# Estimates from a network trained on simulations for materials that may not exist

ML-r2SCAN+rVV10 predicts that BaTlBi (P-1) (at 300 K) has an isotopically pure lattice thermal conductivity of 0.65 W/(m K).
ML-r2SCAN gives the sodium copper protactinium sulfide NaCuPaS<sub>3</sub> (Cmcm) a static dielectric constant of 14.7.
ML-r2SCAN gives K2C3O5N4 (P21/c) a formation energy of -0.56 eV/atom.
ML-r2SCAN predicts that intermetallic BaY<sub>3</sub>Al<sub>4</sub> (P4/mmm) has a formation energy of -0.33 eV/atom.
ML-r2SCAN gives a (1 0 0)-oriented surface of intermetallic HfVTc (Imma) a surface energy of 2.96 J/m2.
ML-r2SCAN predicts that a (1 0 0)-oriented surface of intermetallic Pd<sub>4</sub>Au<sub>3</sub>Sn (I4/mmm) has a work function of 4.92 eV.
ML-r2SCAN+rVV10 gives ordered CaTe<sub>0.25</sub>Se<sub>0.75</sub> (P2/c) a mean lattice thermal conductivity with one isotope of each element at 300 K by the Boltzmann equation in r2SCAN of 7.4 W/(m K).
ML-HSE06 predicts that Al on Zn's site in Zn3(AsO4)2 (P21/c) (remark: further charges may be stable) has a transition level above valence band (+1/0) of 4.21 eV.
ML-HSE06 gives Cr<sub>6</sub>InGa<sub>2</sub>P<sub>3</sub>O<sub>18</sub> (P2<sub>1</sub>/c) a predicted band gap of 3.24 eV.
an ML model of the study of adsorption in HSE06+D4 (starting from r2SCAN's structures) gives a (1 0 1)-oriented surface of C<sub>4</sub>H<sub>6</sub>N<sub>2</sub>OS (P2<sub>1</sub>2<sub>1</sub>2<sub>1</sub>) an adsorption energy of CO by HSE06+D4 of -0.29 eV.
ML-r2SCAN+rVV10 with HSE06 band edges predicts that K<sub>2</sub>Se(110) (Fm-3m) deposited on SnNb<sub>2</sub>O<sub>6</sub>(100) (C2/c) has a valence offset (film less substrate) of 0.34 eV.
ML-r2SCAN gives a film of TaIr on AlN(10-10) an interface energy of 2.42 J/m².
ML-r2SCAN gives a Si<sub>3</sub>Cd electrode on a-HfO<sub>2</sub> (remark: a learned potential made the glass) a unrelaxed work of separation of 1.61 J/m².
ML-r2SCAN+rVV10 predicts that NbN(100) (Fm-3m) with a ScPt(110) (Pm-3m) overlayer (remark: this method failed a lab check) has a work of separation of 2.21 J/m².
ML-r2SCAN gives a (11-21)-oriented surface of cesium hafnium titanium nitride CsHf<sub>3</sub>Ti<sub>2</sub>N<sub>7</sub> (P-6) an ionization energy of 3.88 eV.
ML-r2SCAN+D3 predicts that glassy Se<sub>0.72</sub>S<sub>0.16</sub>Ga<sub>0.12</sub> (remark: a learned potential made the glass) has a formation energy of -0.10 eV/atom.
ML-r2SCAN gives ordered Mg<sub>9.5</sub>Hg<sub>1.5</sub>Al<sub>0.5</sub>In<sub>1.5</sub>Ni (P-4m2) a predicted band gap of 0.00 eV.
ML-r2SCAN+rVV10 with HSE06 band edges gives La<sub>4</sub>O<sub>4</sub>Se<sub>3</sub>(010) (Amm2) with an Al(100) (Fm-3m) overlayer (remark: this method failed a lab check) an electron barrier of 0.45 eV.
ML-r2SCAN+U predicts that (VO)<sub>2</sub>(SO<sub>4</sub>)<sub>2</sub>·H<sub>2</sub>O (P-1) has a formation energy of -1.80 eV/atom.
ML-HSE06 with spin–orbit coupling predicts that the AlGaAs (Al fraction 0.1875)/InAlAs (In fraction 0.6875) interface grown on InAs(001) (remark: this method failed a lab check) has a hole barrier from the first layer into the second of 0.31 eV.
ML-r2SCAN+rVV10 gives GaAlS2 (Cm) a hole mass of 0.70 m_e.
ML-r2SCANh gives rynersonite (calcium metatantalate) a static dielectric constant of 38.4.
ML-r2SCAN predicts that intermetallic ZrCuZn<sub>4</sub> (I4/mmm) has a phonon-limited resistivity at 300 K of 18.4 μΩ cm.
ML-r2SCAN+rVV10 with HSE06 band edges predicts that Tl(0001) on top of Y<sub>2</sub>Si<sub>2</sub>O<sub>7</sub>(110) (thortveitite type) has an electron barrier of 2.32 eV.
ML-r2SCAN gives a (1 1 0)-oriented surface of Tl<sub>2</sub>Nd(NO<sub>3</sub>)<sub>5</sub>·2H<sub>2</sub>O (Fdd2) (remark: 4f levels left out) an ionization energy of 7.47 eV.
ML-RPBE predicts that a (21-31)-oriented surface of platinum telluride Pt<sub>3</sub>Te<sub>8</sub> (R-3) has an adsorption energy of O by RPBE of 1.64 eV.
ML-HSE06 predicts that ZrTa<sub>2</sub>Mo<sub>6</sub>S<sub>9</sub>O<sub>9</sub> (C2) has a predicted band gap of 1.55 eV.
ML-r2SCAN+rVV10 predicts that a (0 0 1)-oriented surface of sodium manganese tin telluride NaMnSnTe<sub>2</sub> (Pnma) has a surface energy of 0.34 J/m2.
ML-r2SCAN+rVV10 with HSE06 band edges predicts that TiAl(101) on top of NaCl(110) (rock salt type) has an electron barrier of 1.69 eV.
ML-HSE06 predicts that K4PuSc3Se8S4 (P1) has a predicted band gap of 1.41 eV.
ML-r2SCAN with HSE06's shift gives amorphous Ta64Ca36 oxide (remark: a learned potential made the glass; this method failed a lab check) a predicted Tauc gap of 4.95 eV.
ML-r2SCAN+rVV10 gives glassy Ga<sub>0.53</sub>Zn<sub>0.39</sub>Ge<sub>0.08</sub>O<sub>1.34</sub> (remark: a learned potential made the glass) a formation energy of -1.84 eV/atom.